Learned estimates of DFT results for real and hypothetical materials (not calculations)

A neutral Hf vacancy in Hf3InC2 in P63/mmc (Hf-rich) was studied in ML-r2SCAN meta-GGA, where its defect formation energy equals 5.36 eV.
A neutral O vacancy in RbTh2(AsO4)3 in C2/c (O-rich) was studied in ML-DFT (PBEsol), where its defect formation energy equals 2.14 eV.
Within ML-r2SCAN meta-GGA, a neutral Ta vacancy in Ta3B2 in P4/mbm (Ta-rich) is found to have a defect formation energy of 4.49 eV.
A neutral missing O atom in yttrium oxyfluoride in No. 129 (O-rich conditions) was studied in ML-r2SCAN meta-GGA, where its defect formation energy equals 6.84 eV.
Within ML-r2SCAN+rVV10, a neutral missing Be atom in Be$_{3}$Ge$_{2}$SiAs$_{6}$ in No. 43 (Be-rich conditions) is found to have a defect formation energy of 2.67 eV.
A neutral missing O atom in Ni$_{2}$Ge$_{3}$O$_{8}$ in No. 12 (O-rich conditions) was studied in ML-r2SCAN+U, where its defect formation energy equals 4.76 eV.
A neutral missing O atom in Cd$_{3}$Co$_{9}$O$_{16}$ in No. 21 (O-rich conditions) was studied in ML-r2SCAN meta-GGA, where its defect formation energy equals 3.12 eV.
Within ML-r2SCAN meta-GGA, a neutral missing B atom in NbTlB in No. 63 (B-rich conditions) is found to have a defect formation energy of 2.10 eV.
Within ML-r2SCAN meta-GGA, a neutral missing Re atom in TiReSi in No. 189 (Re-rich conditions) is found to have a defect formation energy of 2.88 eV.
Within ML-r2SCAN+rVV10, a neutral missing In atom in In$_{5}$SnAs$_{3}$Se in No. 1 (In-rich conditions) is found to have a defect formation energy of 2.60 eV.
A neutral missing W atom in W$_{5}$TcAs$_{12}$ in No. 1 (W-rich conditions) was studied in ML-r2SCAN meta-GGA, where its defect formation energy equals 2.32 eV.
A neutral missing N atom in Ti$_{6}$CN$_{5}$ in No. 12 (N-rich conditions) was studied in ML-r2SCAN meta-GGA, where its defect formation energy equals 3.08 eV.